Estimates from a network trained on simulations for real and hypothetical materials

Mg2MnAsO6 [P21/m] by ML-r²SCAN+U shifted to the HSE06 gap → refractive index at 589 nm 2.02
barium plutonium titanium oxide BaPuTiO6 [#163] by ML-r²SCAN shifted to the HSE06 gap → refractive index at 589 nm 2.17
NpHF2 [#8] by ML-r²SCAN+rVV10 shifted to the HSE06 gap → refractive index at 589 nm 1.95
Sr4RhNbO8 [Cmmm] by ML-r²SCAN shifted to the HSE06 gap → refractive index at 589 nm 2.16
C18H16N4Pt [#15] by ML-r²SCAN+rVV10 shifted to the HSE06 gap → refractive index at 589 nm 1.97
C15H10BrClO2S [P-1] by ML-r²SCAN+rVV10 shifted to the HSE06 gap → refractive index at 589 nm 1.96
NpHS2 [#8] by ML-r²SCAN+rVV10 shifted to the HSE06 gap → refractive index at 589 nm 3.12
lithium cobalt fluoride LiCoF4 [#14] by ML-r²SCAN+U shifted to the HSE06 gap → refractive index at 589 nm 1.63
ZnLi2N2H2 [#60] by ML-r²SCAN shifted to the HSE06 gap → refractive index at 589 nm 1.96
lithium lanthanum cobalt oxide Li2LaCoO4 [#121] by ML-r²SCAN shifted to the HSE06 gap → refractive index at 589 nm 2.12
tin manganese oxide SnMnO4 [#13] by ML-r²SCAN+U shifted to the HSE06 gap → refractive index at 589 nm 2.47
sodium yttrium double molybdate [#119] by ML-r²SCAN shifted to the HSE06 gap → refractive index at 589 nm 1.99
potassium sodium cerium fluoride KNaCeF6 [#147] by ML-r²SCAN shifted to the HSE06 gap → refractive index at 589 nm 1.57
copper nickel fluoride CuNiF4 [#65] by ML-r²SCAN+U shifted to the HSE06 gap → refractive index at 589 nm 1.58
SrGe3S4 [#6] by ML-r²SCAN+rVV10 shifted to the HSE06 gap → refractive index at 589 nm 3.70
strontium technetium oxide Sr2TcO4 [#139] by ML-r²SCAN shifted to the HSE06 gap → refractive index at 589 nm 2.36
N16H20I2CoO10 [#2] by ML-r²SCAN+rVV10 shifted to the HSE06 gap → refractive index at 589 nm 1.76
potassium cobalt plutonium oxide K2CoPuO4 [#10] by ML-r²SCAN+rVV10 shifted to the HSE06 gap → refractive index at 589 nm 2.11
BaSiF6 [R-3] by ML-r²SCAN shifted to the HSE06 gap → refractive index at 589 nm 1.48
W2V3Ti4Ca6O25 [#2] by ML-r²SCAN+U shifted to the HSE06 gap → refractive index at 589 nm 2.31
CdBaTeO [#186] by ML-r²SCAN+rVV10 shifted to the HSE06 gap → refractive index at 589 nm 2.56
WGdO4Cl [#12] by ML-r²SCAN shifted to the HSE06 gap → refractive index at 589 nm 1.93
Rb2TiBr2Cl4 [I4/mmm] by ML-r²SCAN+rVV10 shifted to the HSE06 gap → refractive index at 589 nm 2.05
B19H16Mg2O2 [#2] by ML-r²SCAN+rVV10 shifted to the HSE06 gap → refractive index at 589 nm 1.85
cadmium platinum oxide Cd2Pt3O8 [#12] by ML-r²SCAN shifted to the HSE06 gap → refractive index at 589 nm 2.50
barium calcium praseodymium oxide BaCa2Pr2O6 [#2] by ML-r²SCAN shifted to the HSE06 gap → refractive index at 589 nm 1.94
tin dichloride [#15] by ML-r²SCAN shifted to the HSE06 gap → refractive index at 589 nm 2.27
Sr3SbP [#221] by ML-r²SCAN+rVV10 shifted to the HSE06 gap → refractive index at 589 nm 3.58
C6H8LaN3O2 [#4] by ML-r²SCAN+rVV10 shifted to the HSE06 gap → refractive index at 589 nm 1.77
Sr24Sb7B8O24As [#164] by ML-r²SCAN shifted to the HSE06 gap → refractive index at 589 nm 2.41
lanarkite-type Pb2O5Se by ML-r²SCAN shifted to the HSE06 gap → refractive index at 589 nm 2.08
niobium aluminum ruthenium oxide Nb4Al6Ru6O31 [#15] by ML-r²SCAN shifted to the HSE06 gap → refractive index at 589 nm 2.98